Within ML-r2SCAN with hybrid band edges, the a-Si0.8Ti0.2O2/4H-SiC heterojunction (remark: a learned potential made the glass; this method failed a lab check) is found to have a conduction-band edge of Si0.8Ti0.2O2 above that of 4H-SiC of 1.52 eV.
the a-Sc0.7Y0.3O0.91N0.39/1L WS2 heterojunction was studied in ML-r2SCAN with hybrid band edges (remark: a learned potential made the glass; this method failed a lab check), where its conduction-band edge of Sc0.7Y0.3O0.91N0.39 above that of WS2 equals 2.38 eV.